# Properties predicted by machine learning

ML-r²SCAN run on La2Ni7Al3 in P2/m finished: plasma frequency = 3.50 eV